Estimated by a model fitted to DFT

hexagonal GeO2, interstitial Na atom and substitutional Mg on the Ge site side by side by surrogate HSE06 (remark: shallow levels aren't counted) => 0/-1 level relative to the VBM 2.16 eV
HfSiO4 (I41/amd), Fe at a site normally held by Si with substitutional Y on the Hf site as its nearest neighbour by ML-estimated HSE06 => binding energy (positive if they attract) (Fe_Si(+1) + Y_Hf(-1) → Fe_Si–Y_Hf(0)) 0.53 eV
silicon, complex of gold in place of one silicon atom and a nitrogen atom at an interstitial site by ML-HSE06 (remark: shallow levels aren't counted) => E(0/-1) − E_VBM 0.73 eV
wurtzite AlN, Se on N's site next to interstitial Cl by ML-HSE06 (remark: shallow levels aren't counted) => ε(+1/0) referenced to the valence band edge 2.61 eV
bixbyite Sc2O3, complex of Li at a Sc site and interstitial Cl by estimated HSE06 (remark: shallow levels aren't counted) => +2/+1 ionization level above the VBM 0.26 eV
bromellite (BeO), Mg substituting for Be and a single Mg atom replacing Be side by side by ML-predicted HSE06 => binding energy with pair and constituents neutral -0.07 eV
CaF2 (Fm-3m), 1NN complex of Ga occupying one Ca site with a single Mn interstitial by ML-predicted HSE06 (remark: shallow levels aren't counted) => CBM-referenced depth of ε(+1/0) 2.62 eV
cubic InP (F-43m), nearest-neighbour configuration of Nb substituting for In and Ga on the P sublattice by surrogate HSE06 (remark: shallow levels aren't counted) => ε(+1/0) above the valence band maximum 0.44 eV